Formula & Space group & Method & Elastic constant (C44) [GPa] \\
\hline
gallium zirconium tungsten oxide (GaZrWO$_6$) & P4$_2$nm & ML-r2SCAN+U & 101.1 \\